# Approximate values from a learned model (not simulated directly)

Formula & Symmetry & Case & Method & Remark & Result \\
\hline
Ta$_{4}$CaN$_{6}$(170) surface & Cmcm & - & ML-RPBE & - & E$_{ad}$ of O using RPBE -1.86 eV \\
Ca$_{5}$Sb$_{6}$Sn & Immm & - & ML-r2SCAN & - & free-carrier plasma frequency 4.23 eV \\
IrKO$_{3}$ & I23 & - & ML-r2SCAN & - & K$_{0}$ 73 GPa \\
AlMgZr & P6$_{3}$/mmc & - & ML-r2SCAN & - & free-carrier plasma frequency 3.82 eV \\
CdSc$_{3}$C$_{2}$ & P6$_{3}$/mmc & - & ML-r2SCAN & - & free-carrier plasma frequency 3.29 eV \\
AlGaAs (12.5% Al)/AlAs, coherently strained to (001)-oriented In$_{0.375}$Al$_{0.625}$As & - & - & ML-HSE06 + SOC & this method failed a lab check & conduction-band offset (AlAs minus Al$_{0.125}$Ga$_{0.875}$As) 0.22 eV \\
double-layer FeSF & - & - & ML-r2SCAN+rVV10 & this method failed a lab check & work of separation W$_{sep}$ 0.327 J m⁻² \\
amorphous SiO2/HfO2 with an oxide layer of 75% Zr and 25% Nd & - & - & ML-r2SCAN & a learned potential made the glass; this method failed a lab check; the HfO2 is largely crystalline & ΔV$_{T}$ -0.225 V \\
Sr$_{2}$Ba$_{3}$Si$_{2}$N$_{6}$(311) surface & C2/c & - & ML-r2SCAN & - & surface energy 0.77 J m⁻² \\
Rh with F in solid solution (700 K) & - & - & ML-r2SCAN & - & GB segregation free energy -1.36 eV \\
a-Al$_{2}$O$_{3}$/AgPt interface & - & - & ML-r2SCAN & a learned potential made the glass & unrelaxed work of separation 0.81 J m⁻² \\
PbHf$_{0.25}$Ge$_{0.75}$O$_{3}$/LaAl$_{0.5}$Y$_{0.5}$O$_{3}$, coherently strained to (001)-oriented Ba$_{0.5}$Pb$_{0.5}$ZrO$_{3}$ & - & - & an ML model of a dielectric-dependent hybrid + SOC & this method failed a lab check & conduction-band offset (LaAl$_{0.5}$Y$_{0.5}$O$_{3}$ minus PbHf$_{0.25}$Ge$_{0.75}$O$_{3}$) 2.98 eV \\
Ni$_{2}$Hf(111) surface & Fd$\bar{3}$m & - & an ML model of the study of adsorption in HSE06 (starting from r2SCAN's structures) & - & adsorption energy E$_{ads}$ of S at the HSE06 level -3.18 eV \\
O$_{12}$H$_{12}$CdI$_{2}$N$_{6}$(11$\bar{1}$) surface & P$\bar{1}$ & from the bulk band edges & ML-r2SCAN+rVV10 & - & ionisation energy 6.73 eV \\
glassy Si$_{43}$As$_{4}$Te$_{53}$ & - & - & ML-r2SCAN+rVV10 & a learned potential made the glass & mass density 4.19 g cm⁻³ \\
LaMg4Mn10Si9 & P3m1 & (10-10) surface & ML-r2SCAN & - & E$_{vac}$ − E$_{F}$ 3.83 eV \\
Nb$_{2}$Ca$_{3}$Li$_{2}$O$_{9}$ & R32 & - & ML-r2SCAN & - & electron effective mass 1.55 m_0 \\
Al3Cr5Ni4P2 & Fm-3m & (211) surface & ML-r2SCAN & - & E$_{vac}$ − E$_{F}$ 4.28 eV \\
amorphous Mo57Hf43 oxynitride with 20% N & - & - & ML-r2SCAN+rVV10 & a learned potential made the glass & mass density 7.08 g cm⁻³ \\
CaMg$_{3}$C$_{4}$O$_{12}$ & R32 & iron-on-magnesium substitution (FeMg), optimal growth conditions for forming the defect & ML-r2SCAN with HSE06 band edges & further charges may be stable & defect formation energy at mid-gap 0.56 eV \\
BeCdGe$_{2}$P$_{4}$ & I$\bar{4}$ & nickel-on-germanium substitution (NiGe) & ML-r2SCAN with HSE06 band edges & further charges may be stable & (-/0) defect level above the top of the valence band 0.62 eV \\
Ga$_{4}$CoZnSe$_{8}$ & P$\bar{4}$ & - & ML-r2SCAN+rVV10 & - & valence-band hole effective mass 2.15 m_0 \\
Ni$_{3}$Sb/ZnO(0001) Schottky junction & - & - & ML-r2SCAN with HSE06 band edges & this method failed a lab check & electron barrier height -0.19 eV \\
Be$_{2}$ZnMgTe$_{4}$ & Pc & - & ML-r2SCAN & - & electronic part of the relative permittivity at the r²SCAN level 6.59 \\
glassy 65SrO·18HfO$_{2}$·17WO$_{3}$ & - & - & ML-r2SCAN with HSE06's shift & a learned potential made the glass; this method failed a lab check & predicted Tauc bandgap E$_{g}$ 4.50 eV \\
Hg$_{3}$Mg$_{8}$PbS$_{12}$ & P1 & - & ML-G0W0 with spin-orbit coupling & - & predicted band-gap energy 2.45 eV \\
glassy Ge$_{34}$Sb$_{10}$Se$_{56}$ & - & - & an ML model of a learned potential & - & mass density 4.67 g cm⁻³ \\
Ag3SF & R3 & - & ML-r2SCAN & without LO-TO splitting & highest optical phonon frequency at Γ 293 cm-1 \\
Pd$_{10}$NiFe$_{2}$NbMg$_{2}$ & P2 & - & ML-r2SCAN & - & E$_{f}$ -0.33 eV/atom \\
glassy Sb$_{4}$Te$_{52}$S$_{44}$ & - & - & ML-r2SCAN with HSE06's shift & a learned potential made the glass; this method failed a lab check & predicted Tauc bandgap E$_{g}$ 0.69 eV \\
glassy 76.3SiO$_{2}$·20.6ZnO·3.1Al$_{2}$O$_{3}$ & - & - & ML-r2SCAN with HSE06's shift & a learned potential made the glass; this method failed a lab check & predicted Tauc bandgap E$_{g}$ 5.17 eV \\
Be$_{2}$CuIr(10$\bar{1}$2) surface & P3$_{1}$21 & - & ML-r2SCAN & - & E$_{vac}$ − E$_{F}$ 4.88 eV \\